1. C12 Ga17 Mg1 P1 Te1 (No. 1): ML-r²SCAN + spin-orbit coupling valence spin splitting 0.11 meV
2. Rb2KBiF6 (Fm-3m): ML-r²SCAN + spin-orbit coupling valence spin splitting 0.00 meV
3. KMgScCu2SnS6 (I-42m): ML-r²SCAN + spin-orbit coupling valence spin splitting 0.03 meV
4. C16H32In2As4 (P-1): ML-r²SCAN + spin-orbit coupling valence spin splitting 0.00 meV